ordered Co$_3$Ge$_{0.5}$Si$_{0.5}$ [#65]
functional: ML-r2SCAN meta-GGA
bulk modulus: 206 GPa